Surrogate-model predictions

Formula	Method	Remark	Work of separation [J/m²]
tetragonal Hf₃Te₂(001)/rhombohedral Bi₂Te₂Se(0001) interface	surrogate r2SCAN+rVV10	this method failed a lab check: work of separation	0.3
cubic ScNi₂(111)/rhombohedral GaGeTe(0001) interface	surrogate r2SCAN+rVV10	this method failed a lab check: work of separation	1.2
rhombohedral Sb(0001)/orthorhombic LaInO₃(110) interface	surrogate r2SCAN+rVV10	this method failed a lab check: work of separation	0.4
rhombohedral PtCoO₂(0001)/orthorhombic TiSi(210) interface	surrogate r2SCAN+rVV10	-	5.7
tetragonal NbGa₃(112)/tetragonal ZrO₂(100) interface	surrogate r2SCAN+rVV10	this method failed a lab check: work of separation	1.3
cubic Ac(111)/orthorhombic ScSi(001) interface	surrogate r2SCAN+rVV10	-	1.9
cubic NdPt₂(110)/cubic ZrW₂(110) interface	surrogate r2SCAN+rVV10	-	4.9
hexagonal NiSb(101̄0)/cubic BaO(100) interface	surrogate r2SCAN+rVV10	this method failed a lab check: work of separation	0.8
cubic K₂Te(111)/orthorhombic Ca₃VN₃(010) interface	surrogate r2SCAN+rVV10	-	0.5
Fm-3m Ag(111) on P6222 NbSi2(10-11)	surrogate r2SCAN+rVV10	-	2.3
cubic Pt(111)/tetragonal CoSn₂(101) interface	surrogate r2SCAN+rVV10	-	3.1
orthorhombic TiGe₂(111)/rhombohedral Ba₃Nb₂O₈(011̄2) interface	surrogate r2SCAN+rVV10	this method failed a lab check: work of separation	0.7
tetragonal FePd(101)/orthorhombic ZrSi₂(001) interface	surrogate r2SCAN+rVV10	-	3.1
trigonal BaMg₂Sb₂(0001)/cubic Na₂S(111) interface	surrogate r2SCAN+rVV10	-	1
cubic Al(110)/tetragonal Y₂BiO₂(001) interface	surrogate r2SCAN+rVV10	-	2
Pm-3n Nb3Au(100) on Fm-3m Rb2TeCl6(100)	surrogate r2SCAN+rVV10	this method failed a lab check: work of separation	1.6